Machine-learning estimates, not calculations

| crystal | space group | case | theory | result |
|---|---|---|---|---|
| alpha-quartz SiO2 | P3221 | complex of a H atom at an interstitial site and a Na interstitial | surrogate HSE06 | neutral complex dissociation energy 4.47 eV |
| bulk 2H-MoS2 | - | F on S's site next to interstitial N | ML-estimated HSE06 | binding energy (attraction positive) for F_S(0) + N_i(-1) → F_S–N_i(-1) 1.11 eV |
| cubic BN | - | nearest-neighbor pair of F in place of one N atom and Ag at a B site | ML-HSE06 | energy gain upon Ag_B(-2) + F_N(0) → Ag_B–F_N(-2) 2.77 eV |
| tetragonal SrTiO3 | - | nearest-neighbor pair of a F interstitial and interstitial F | ML-estimated HSE06 | binding energy of the complex formed via F_i(0) + F_i(0) → F_i–F_i(0) 0.85 eV |
| α-Al2O3 | - | Ti in place of one Al atom beside a Mo atom occupying an Al site | ML-HSE06 | fixed-charge binding energy for Mo_Al(-2) + Ti_Al(-1) → Mo_Al–Ti_Al(-3) 0.03 eV |
| HfZrO4 | Pc | nearest-neighbour pair of a vacancy left by a missing O atom and Mn substituting for Zr, an ordered alloy | surrogate HSE06 | charge-neutral pair binding energy 4.33 eV |
| monoclinic HfO2 | P21/c | Nb occupying one Hf site with one Ag atom in place of a host Hf atom as its nearest neighbour | ML-estimated HSE06 | binding energy (positive if they attract) (Fermi level at the conduction band's bottom) -0.5 eV |
| bixbyite In2O3 | - | Cl_i-Co_i pair | estimated HSE06 | binding energy (positive if they attract) (Fermi level at mid-gap) -0.53 eV |
| bixbyite Sc2O3 | - | fluorine on the oxygen site next to interstitial potassium | surrogate HSE06 | binding energy (Fermi level at mid-gap) -0.17 eV |
| monoclinic ZrO2 | - | Cu on Zr's site next to Mg on Zr's site | ML-HSE06 | fixed-charge binding energy for Cu_Zr(0) + Mg_Zr(+1) → Cu_Zr–Mg_Zr(+1) 0.98 eV |
| 4H-SiC | - | Ta_C-Ni_i complex | ML-estimated HSE06 | neutral complex dissociation energy 1.07 eV |
| 2H-WSe2 | P63/mmc | complex of a single Mo atom replacing W and a single Sr atom replacing W at nearest-neighbour separation | ML-predicted HSE06 | fixed-charge binding energy for Mo_W(0) + Sr_W(-1) → Mo_W–Sr_W(-1) 0.04 eV |
| cubic ZnSe | - | complex of the Mo_Zn substitutional defect and a vacancy left by a missing Se atom at nearest-neighbour separation | ML-estimated HSE06 | pair binding energy (Mo_Zn(+1) + v_Se(+2) → Mo_Zn–v_Se(+3)) -0.51 eV |
| zinc-blende ZnS | - | Ga atom occupying a Zn site paired with a H atom at an interstitial site | ML-predicted HSE06 | neutral complex dissociation energy 2.56 eV |
| CaF2 | Fm-3m | Ge_Ca-Cr_i pair | estimated HSE06 | binding energy, neutral complex from neutral partners 1.68 eV |
| zinc-blende GaSb | - | As on Ga's site next to Si on Sb's site | surrogate HSE06 | defect-pair binding energy for As_Ga(+2) + Si_Sb(-1) → As_Ga–Si_Sb(+1) 0.6 eV |
| wurtzite AlN | - | As on N's site next to B on Al's site | ML-estimated HSE06 | pair binding energy at total charge +2 1.97 eV |
| hexagonal La2O3 | - | nearest-neighbor pair of a Li interstitial and a Ti atom occupying a La site | ML-estimated HSE06 | binding energy (attraction positive) for Ti_La(-1) + Li_i(+1) → Ti_La–Li_i(0) 0.59 eV |
| beta-Ga2O3 | C2/m | As on Ga's site next to S on O's site | estimated HSE06 | energy lowering upon pairing, As_Ga(+2) + S_O(0) → As_Ga–S_O(+2) 0.15 eV |
| diamond cubic Si | Fd-3m | 1NN complex of the Mn_i defect with substitutional Ba on the Si site | ML-estimated HSE06 | binding energy associated with Ba_Si(-1) + Mn_i(0) → Ba_Si–Mn_i(-1) 1.6 eV |
| HfSiO4 | I41/amd | Ge_Hf substitution paired with lanthanum in place of one silicon atom | estimated HSE06 | equilibrium binding energy at the conduction band's bottom -2.14 eV |
| cubic diamond (C) | - | nearest-neighbor pair of Nb replacing a C atom and Bi in place of one C atom | ML-predicted HSE06 | energy released by the reaction Bi_C(-1) + Nb_C(0) → Bi_C–Nb_C(-1) 1.98 eV |
| anatase TiO2 | - | one Li atom in place of a host Ti atom paired with a single Mo atom replacing Ti at nearest-neighbour distance | ML-HSE06 | fixed-charge binding energy (q = +3) 0.04 eV |
| wurtzite GaN | - | nearest-neighbour pair of C occupying one N site and the N interstitial | ML-estimated HSE06 | binding energy at E_F = mid-gap 1.38 eV |
| germanium | - | first-neighbour pair formed by the Be interstitial and Al substituting for Ge | ML-HSE06 | binding energy (positive if they attract) (between neutral defects) 0.89 eV |
| beta-Si3N4 | P63/m | Nb on Si's site next to a vacancy of N | estimated HSE06 | binding energy (positive if they attract) (Nb_Si(+1) + v_N(0) → Nb_Si–v_N(+1)) 1.92 eV |
| CuAu-I ordered InGaAs2 | P-4m2 | Zn on the Ga sublattice directly beside N occupying one As site, an ordered alloy | ML-HSE06 | energy lowering upon pairing, N_As(0) + Zn_Ga(-1) → N_As–Zn_Ga(-1) 0.21 eV |
| zinc-blende ZnTe | - | Sc replacing a Zn atom next to a H atom at an interstitial site | surrogate HSE06 | energy gain upon Sc_Zn(+1) + H_i(-1) → Sc_Zn–H_i(0) 0.77 eV |
| romarchite (SnO) | - | complex of arsenic at an oxygen site and a W_Sn substitution | ML-predicted HSE06 | neutral binding energy 1.33 eV |